Estimates for ideal, clean interfaces

ML-r²SCAN+rVV10 predicts that R-3m PtCoO2(0001) on P4/nmm SmSF(001) (remark: this method failed a lab check: work of separation) has a work of separation (WoS) of 2.7 J/m^2.
ML-r²SCAN+rVV10 predicts that tetragonal MoO2(101) grown on SrMg2Sb2(0001) (remark: this method failed a lab check: work of separation) has a work of separation (WoS) of 1.3 J/m^2.
ML-r²SCAN+rVV10 gives MoN(11-20) grown on TiSb2(112) a work of separation (WoS) of 2.7 J/m^2.
ML-r²SCAN+rVV10 gives Ir2P(111) grown on GeSe(100) (remark: this method failed a lab check: work of separation) a work of separation (WoS) of 1.6 J/m^2.
ML-r²SCAN+rVV10 predicts that Cmce Ta3I7(001) on Fm-3m KF(100) has a work of separation (WoS) of 0.1 J/m^2.
ML-r²SCAN+rVV10 predicts that TaAs(001) grown on MgGeAs2(110) (remark: this method failed a lab check: work of separation) has a work of separation (WoS) of 2.7 J/m^2.
ML-r²SCAN+rVV10 gives SrSnO3(010) grown on NaLuS2(10-14) a work of separation (WoS) of 1.9 J/m^2.
ML-r²SCAN+rVV10 gives TiAl3(101) grown on ScRh3(100) a work of separation (WoS) of 5.2 J/m^2.
ML-r²SCAN+rVV10 gives I4/mmm TaNi2(110) on R-3m CdCl2(0001) (remark: this method failed a lab check: work of separation) a work of separation (WoS) of 0.4 J/m^2.
ML-r²SCAN+rVV10 gives GaP(100) grown on AlGaAs2(001) [zincblende (100)] a work of separation (WoS) of 2 J/m^2.
ML-r²SCAN+rVV10 gives Sr3V2O8(01-12) grown on ZrSe3(001) a work of separation (WoS) of 0.3 J/m^2.
ML-r²SCAN+rVV10 gives the Bi(0001)–fluorite-type NiSi2(111) interface (remark: this method has passed no lab check, and failed one on pairs that react) an interfacial cleavage energy of 0.6 J/m^2.
ML-r²SCAN+rVV10 gives Ir(111) grown on GaAs(111)A (remark: this method failed a lab check: work of separation) a work of separation (WoS) of 2.3 J/m^2.
ML-r²SCAN+rVV10 gives TaTe2(20-1) grown on cubic La(111) a work of separation (WoS) of 2 J/m^2.
ML-r²SCAN+rVV10 gives Cmcm V2B3(111) on Pm-3m PaIr3(100) a work of separation (WoS) of 4.3 J/m^2.
ML-r²SCAN+rVV10 predicts that TiAlN2(001) [rock salt (100)] grown on Ga2AsP(001) [zincblende (100)] (remark: this method failed a lab check: work of separation) has a work of separation (WoS) of 1.3 J/m^2.
ML-r²SCAN+rVV10 gives ScB12(111) grown on Ni3N(0001) a work of separation (WoS) of 5.6 J/m^2.
ML-r²SCAN+rVV10 predicts that Au(110) grown on Ba3P4(010) (remark: this method failed a lab check: work of separation) has a work of separation (WoS) of 1.5 J/m^2.
ML-r²SCAN+rVV10 predicts that Ba2HfS4(001) grown on ZnAl2Se4(100) has a work of separation (WoS) of 0.2 J/m^2.
ML-r²SCAN+rVV10 gives the Re(0001)–TaN(10−11) (ε-TaN type) interface (remark: this method has passed no lab check, and failed one on pairs that react) an interfacial cleavage energy of 3.8 J/m^2.
ML-r²SCAN+rVV10 predicts that Fm-3m NaI(100) on P-3m1 SnS2(0001) has a work of separation (WoS) of 0.2 J/m^2.
ML-r²SCAN+rVV10 gives Mg(0001) on NiGe(011) (MnP structure) (remark: this method has passed no lab check, and failed one on pairs that react) an interfacial cleavage energy of 1.9 J/m^2.
ML-r²SCAN+rVV10 gives the Be(0001)–TiO2(100) (rutile type) interface (remark: this method failed a lab check: a work of adhesion's change between two substrates) an interfacial cleavage energy of 1.4 J/m^2.
ML-r²SCAN+rVV10 predicts that Pd(111) grown on Zr3AlN(001) has a work of separation (WoS) of 4.6 J/m^2.